Surrogate-model predictions

ML-predicted r²SCAN+rVV10 predicts that the SiS₂(100) [Ibam]/KAgO(101) [I4/mmm] interface has a work of separation W_sep of 0.23 J m⁻². ML-predicted r²SCAN+rVV10 gives the PtCoO₂(0001) [R3̄m]/TaNi₂(001) [I4/mmm] interface a work of separation W_sep of 5.77 J m⁻².